# Properties predicted by machine learning for known or invented materials (not calculations)

We ran ML-r2SCAN+rVV10 with HSE06 band edges on BaB2O4(11-20) (R3c) contacted by PdGa(100) (P2_13) (remark: this method failed a lab check) and found that its electron barrier is 2.74 eV. We ran ML-r2SCAN+rVV10 with HSE06 band edges on BaSnO3(100) (Pm-3m) contacted by PdHg(101) (P4/mmm) (remark: this method failed a lab check) and found that its electron barrier is 0.18 eV. When P-3m1 Co2AlSi2(11-20) on Pa-3 MgSe2(100) is calculated with ML-r2SCAN+rVV10 with HSE06 band edges (remark: this method failed a lab check), the electron barrier is 1.70 eV. We ran ML-r2SCAN+rVV10 with HSE06 band edges on GaSb(111)B (F-43m) contacted by Ti3AlC2(0001) (P6_3/mmc), fit 2 (remark: this method failed a lab check) and found that its electron barrier is 0.54 eV. When Fm-3m Cu(100) on P4/nmm LaCuOSe(102) is calculated with ML-r2SCAN+rVV10 with HSE06 band edges (remark: this method failed a lab check), the electron barrier is 1.59 eV. We ran ML-r2SCAN+rVV10 with HSE06 band edges on AgInO2(01-12) (R-3m) contacted by Li(100) (Im-3m) (remark: this method failed a lab check) and found that its electron barrier is -0.27 eV. When Pm-3m AuZn(100) on Fm-3m CaO(100) is calculated with ML-r2SCAN+rVV10 with HSE06 band edges (remark: this method failed a lab check), the electron barrier is 1.90 eV. We ran ML-r2SCAN+rVV10 with HSE06 band edges on TiO2(110) (P4_2/mnm) contacted by HfTe3(001) (P2_1/m) (remark: this method failed a lab check) and found that its electron barrier is 0.70 eV. We ran ML-r2SCAN+rVV10 with HSE06 band edges on InPS4(100) (I-4) contacted by LaTe(100) (Fm-3m) (remark: this method failed a lab check) and found that its electron barrier is 1.08 eV. When GeO2(10-10) (P3_121) contacted by HfRu(110) (Pm-3m) is calculated with ML-r2SCAN+rVV10 with HSE06 band edges (remark: this method failed a lab check), the electron barrier is 0.74 eV. When Pm-3n Mo3Ga(100) on Fm-3m CdO(100), fit 2 is calculated with ML-r2SCAN+rVV10 with HSE06 band edges (remark: this method failed a lab check), the electron barrier is -1.02 eV. We ran ML-r2SCAN+rVV10 with HSE06 band edges on SnO2(100) (P4_2/mnm) contacted by WC(10-11) (P-6m2), fit 4 (remark: this method failed a lab check) and found that its electron barrier is -0.38 eV. When BaSnF6(11-20) (R-3) contacted by Nb5Se4(100) (I4/m) is calculated with ML-r2SCAN+rVV10 with HSE06 band edges (remark: this method failed a lab check), the electron barrier is 0.74 eV. We ran ML-r2SCAN+rVV10 with HSE06 band edges on GaSe(0001) (P-6m2) contacted by TmIn3(100) (Pm-3m) (remark: this method failed a lab check; 4f levels left out) and found that its electron barrier is 0.27 eV. When CaSnO3(0001) (R-3) contacted by MoB(001) (I4_1/amd) is calculated with ML-r2SCAN+rVV10 with HSE06 band edges (remark: this method failed a lab check), the electron barrier is 1.05 eV. We ran ML-r2SCAN+rVV10 with HSE06 band edges on R-3m PtCoO2(0001) on P63/mmc GaS(0001) (remark: this method failed a lab check) and found that its electron barrier is 0.90 eV. When P6/mmm NbB2(0001) on Fm-3m Li3Sb(111) is calculated with ML-r2SCAN+rVV10 with HSE06 band edges (remark: this method failed a lab check), the electron barrier is 0.39 eV. We ran ML-r2SCAN+rVV10 with HSE06 band edges on Ba2ZrO4(001) (I4/mmm) contacted by CaAg(010) (Cmcm) (remark: this method failed a lab check) and found that its electron barrier is 0.36 eV. When ZnAs2(100) (P2_1/c) contacted by Re(0001) (P6_3/mmc) is calculated with ML-r2SCAN+rVV10 with HSE06 band edges (remark: this method failed a lab check), the electron barrier is 0.49 eV. We ran ML-r2SCAN+rVV10 with HSE06 band edges on CaP(10-10) (P-62m) contacted by NbN(100) (Fm-3m) (remark: this method failed a lab check) and found that its electron barrier is 0.37 eV. When I41/amd Mo2N(001) on P213 RuSi(100) is calculated with ML-r2SCAN+rVV10 with HSE06 band edges (remark: this method failed a lab check), the electron barrier is 0.40 eV. We ran ML-r2SCAN+rVV10 with HSE06 band edges on Ba5Nb4O15(0001) (P-3m1) contacted by PdSb2(111) (Pa-3) (remark: this method failed a lab check) and found that its electron barrier is 0.48 eV. When I41/amd Sn(101) on Ia-3 In2O3(110) is calculated with ML-r2SCAN+rVV10 with HSE06 band edges (remark: this method failed a lab check), the electron barrier is -0.32 eV. We ran ML-r2SCAN+rVV10 with HSE06 band edges on GdTaO4(001) (P2/c) contacted by Zr5Te4(110) (I4/m) (remark: this method failed a lab check; 4f levels left out) and found that its electron barrier is 0.82 eV. When CaS(100) (Fm-3m) contacted by TmIn3(110) (Pm-3m) is calculated with ML-r2SCAN+rVV10 with HSE06 band edges (remark: this method failed a lab check; 4f levels left out), the electron barrier is 0.47 eV. When K2PtCl6(110) (Fm-3m) contacted by YH2(110) (Fm-3m) is calculated with ML-r2SCAN+rVV10 with HSE06 band edges (remark: this method failed a lab check), the electron barrier is 0.40 eV. We ran ML-r2SCAN+rVV10 with HSE06 band edges on InGaSb2(001) (P-4m2) [zincblende (100)] contacted by Ni3Si(100) (Pm-3m) (remark: this method failed a lab check) and found that its electron barrier is 0.07 eV. When ZnSnP2(100) (I-42d) contacted by LaSe(100) (Fm-3m) is calculated with ML-r2SCAN+rVV10 with HSE06 band edges (remark: this method failed a lab check), the electron barrier is 0.88 eV. We ran ML-r2SCAN+rVV10 with HSE06 band edges on La4Ti3O12(10-14) (R-3) contacted by Pb(110) (Fm-3m), fit 2 (remark: this method failed a lab check) and found that its electron barrier is 1.01 eV. When MoSe2(0001) (P6_3/mmc) contacted by PrPt2(111) (Fd-3m) is calculated with ML-r2SCAN+rVV10 with HSE06 band edges (remark: this method failed a lab check; 4f levels left out), the electron barrier is 0.51 eV. We ran ML-r2SCAN+rVV10 with HSE06 band edges on Te(10-10) (P3_121) contacted by Cr2AlC(0001) (P6_3/mmc) (remark: this method failed a lab check) and found that its electron barrier is 0.28 eV. When AgCoO2(10-10) (P6_3/mmc) contacted by Ta(110) (Im-3m) is calculated with ML-r2SCAN+rVV10 with HSE06 band edges (remark: this method failed a lab check), the electron barrier is 1.17 eV.